Machine-learning estimates, not calculations

tetragonal SrTiO3, molybdenum on the strontium site paired with silicon replacing a titanium atom / surrogate HSE06 / binding energy (positive if they attract) (between neutral defects) -0.06 eV
InGaZnO4 (P2/m), 1NN complex of one Sn atom in place of a host In atom with a single Lu atom replacing In, an ordered alloy / estimated HSE06 / binding energy in the neutral charge state 0.03 eV
diamond cubic Si (Fd-3m), extra, interstitial lithium atom beside a fluorine interstitial / estimated HSE06 / fixed-charge binding energy (q = 0) 0.89 eV
wurtzite GaN, nearest-neighbor pair of an extra, interstitial Cr atom and C at a N site / estimated HSE06 / pair binding energy at total charge +3 1.58 eV
anatase TiO2, extra, interstitial C atom next to a C_i interstitial / estimated HSE06 / Fermi-level-dependent binding energy at the host's own trapped hole's level -4.88 eV
cubic BN, W-on-B substitution as a nearest neighbour of the N interstitial / ML-predicted HSE06 / binding energy evaluated at the valence band's top -0.74 eV
β-Si3N4, La on the Si sublattice in the first coordination shell of substitutional Sn on the Si site / surrogate HSE06 / binding energy (positive if they attract) (Fermi level at the conduction band's bottom) -2.66 eV
hexagonal La2O3, As on O's site next to interstitial Co / ML-HSE06 / binding energy (positive if they attract) (As_O(0) + Co_i(+1) → As_O–Co_i(+1)) 0.74 eV
α-Al2O3, substitutional La on the Al site and Cu occupying one Al site side by side / ML-estimated HSE06 / binding energy with pair and constituents neutral 0.84 eV
α-quartz SiO2 (P3221), Re on Si's site next to interstitial Li / surrogate HSE06 / association energy for Re_Si(-1) + Li_i(-1) → Re_Si–Li_i(-2) 0.8 eV
rutile GeO2 (P42/mnm), N at a site normally held by O and the Na_Ge substitutional defect side by side / estimated HSE06 / fixed-charge binding energy (q = -3) -0.09 eV
baddeleyite (ZrO2), In on the Zr sublattice and a single H interstitial side by side / estimated HSE06 / binding energy with the Fermi level at the conduction band's bottom -0.08 eV
zinc-blende GaAs, Zn_Ga-Ni_i complex / ML-estimated HSE06 / binding energy of the pair in charge state 0 0.5 eV
β-Ga2O3, nearest-neighbor pair of Te in place of one O atom and In replacing a Ga atom / surrogate HSE06 / binding energy (positive if they attract) (Fermi level at the conduction band's bottom) -0.04 eV
o-HfO2 (Pca21), Cr atom at an interstitial site beside a S atom occupying an O site / ML-HSE06 / association energy for S_O(+4) + Cr_i(+4) → S_O–Cr_i(+8) -2.25 eV
hafnon, HfSiO4, Al at a site normally held by Si with the Cl-on-O substitution as its nearest neighbour / ML-predicted HSE06 / energy gain upon Al_Si(-1) + Cl_O(+1) → Al_Si–Cl_O(0) 0.87 eV